Estimated by a model fitted to DFT

estimated r²SCAN+rVV10 gives I4/mmm In(001) on Fm-3m Co2MnSi(111) a work of separation (WoS) of 2.84 J/m2.